Surrogate-model predictions

film of Zr(0001) on WO3(010) by surrogate r²SCAN+rVV10 (remark: this method failed a lab check: a work of adhesion's change between two substrates) -> work of separation (WoS) 3.5 J/m^2
Nb5Ge3(110)/InSe(0001) (P63/mmc) interface by surrogate r²SCAN+rVV10 (remark: this method failed a lab check: work of separation) -> work of interfacial separation 1.8 J/m^2
AlTi4N3(0001)/BaO2(110) interface by surrogate r²SCAN+rVV10 (remark: this method failed a lab check: work of separation) -> work of interfacial separation 4.8 J/m^2
Li2S(111)/LuPO4(100) interface by surrogate r²SCAN+rVV10 -> work of interfacial separation 0.5 J/m^2
Ca4Bi2O(001)/Sr2NI(0001) interface by surrogate r²SCAN+rVV10 -> work of interfacial separation 0.2 J/m^2
Ag(100)/InTe(100) interface by surrogate r²SCAN+rVV10 -> work of interfacial separation 1.2 J/m^2
La2TiO5(100)/Sb2S3(100) interface by surrogate r²SCAN+rVV10 -> work of interfacial separation 0.9 J/m^2
CrO2(101)/PtSi(011) interface by surrogate r²SCAN+rVV10 -> work of interfacial separation 2.4 J/m^2